# A fitted model's guesses for known or invented materials

MgTa2Ir in F-43m, no. 216 / ML-r2SCAN / predicted band gap: 0.00 eV
LaY8 in Fmm2, no. 42, (101) facet / ML-RPBE / adsorption energy of H by RPBE: -0.96 eV
bcc Nb, isolated Ru solute atom / ML-r2SCAN / heat of solution from its element: -1.14 eV
K3LaSb2 in Fdd2, (011) surface / ML-r2SCAN / surface energy: 0.31 J/m²
LiSr7Bi3Te3 in R3, no. 146 / ML-r2SCAN+rVV10 / formation energy: -1.46 eV per atom
amorphous 58.2PbO·22.2Ta2O5·15.2WO3·4.4Al2O3 / ML-r2SCAN (remark: a learned potential made the glass) / static dielectric constant: 19.0
Cm InGa3N4(010) [wurtzite (11-20)] on Pnma GdScO3(110) / ML-r2SCAN+rVV10 with HSE06 band edges (remark: 4f levels left out) / valence offset (film less substrate): 1.55 eV
LiSm3Ga5ReO16 in Ia-3d, no. 230 / ML-r2SCAN / static dielectric constant: 20.7
amorphous 27.1Al2O3·49.6ZrO2·12.8La2O3·10.5Y2O3 / ML-r2SCAN+rVV10 (remark: a learned potential made the glass) / formation energy: -3.58 eV/atom
SiF4 in Fdd2, F vacancy / ML-HSE06 (remark: further charges may be stable) / transition level above valence band (0/-1): 7.27 eV
Mg3ZnO4 in P-43m, F on O's site, in the growth that favours it most / ML-r2SCAN with HSE06 band edges (remark: further charges may be stable) / formation energy with Fermi level in mid gap: -0.11 eV
BeNiHfS4 in P4122 / ML-r2SCAN / shear modulus: 46.2 GPa